Rough figures, taken from calculations and perturbed at random.

Q: What is the approximate r²SCAN with HSE06 band edges hole injection barrier for the CuAl2/Ge(110) metal-semiconductor junction (remark: this method failed its lab check)? A: 0.14 eV.
Approximate r²SCAN+rVV10 ideal work of separation (W_sep) for the α-V3S(110)/cubic perovskite KMgH3(110) interface (remark: this method failed a lab check: work of separation): 1.45 J m⁻².
For the migration energy along [0 1 0] for H interstitial migration in ordered crystalline indium gallium zinc oxide (+1 charge state), the approximate HSE value is about 0.5 eV.
Evaluating the metastable (0/-1) acceptor level above the valence band for Ca on Hf's site next to interstitial H in monoclinic HfO2 (P21/c) with approximate HSE gives about 0.02 eV.
Estimated activation energy of the diffusion coefficient for vacancy-mediated Nb diffusion on the W sublattice in W (wolfram) (approximate r²SCAN): 5.16 eV.
The value we adopt for the approximate HSE segregation energy from bulk GaN of Sc incorporated on Ga or In sites at the In0.25Ga0.75N/GaN(0001) heterojunction interface (2.85×10¹⁴ per cm²) (remark: a nearly equal site gives another shift) is about -0.10 eV.
For F interstitial migration in Ag (metallic silver), approximate r²SCAN gives the barrier to long-range migration in three dimensions as about 0.66 eV.
For a hexagonal MoSe2(0001)/cubic C(111) junction, the hole barrier from MoSe2 into C at the approximate r²SCAN+rVV10 with HSE06 band edges level of theory is 0.52 eV.
We consider the B-As pair (B_Si–As_Si) in alpha-quartz silicon(IV) oxide, for which the approximate HSE pair binding energy (positive if bound) for neutral defects is 3.76 eV.
In approximate r²SCAN+rVV10 with HSE06 band edges, the electron injection barrier associated with α-In2Se3 monolayer (tetrahedral In down) in contact with Rh(100) (remark: the sheet didn't stay whole; this method failed a lab check: a barrier's change between two contacts, against spectra) is 0.3 eV.
Entry for Fe incorporated on Al or In sites at the In0.5Al0.5As/InP(001) heterojunction interface (1.43×10¹⁴ per cm²): approximate r²SCAN energy of partitioning from InP into In0.5Al0.5As = 0.09 eV.
The approximate r²SCAN number for the metastable (+1/0) donor level above the valence band of the H-vacancy pair (H_i–V_Te) in ZnTe (zinc telluride) (remark: v_Te–H_i can rearrange into a lower defect) is about 1.69 eV.
For a hexagonal CaAgP(10-10)/rhombohedral MoS2(0001) junction, we find the approximate r²SCAN+rVV10 with HSE06 band edges hole barrier from CaAgP into MoS2 to be about 0.69 eV.
Based on approximate r²SCAN (Ansatz, unrelaxed, k points: 2), the energy of segregation from the bulk for P for Si in plane 2 (site 1, with 3 Ge and 1 Si as neighbours) at a contact of amorphous Ni0.50(Si,Ge)0.50 on Si0.5Ge0.5, sample 4 is estimated at about -1.0 eV.
The short answer is that the approximate r²SCAN (0 0 1) in-plane migration barrier (upper bound) for Fe interstitial migration in ordered crystalline indium gallium zinc oxide (+2 charge state, unpaired electrons: 4) is 0.26 eV.
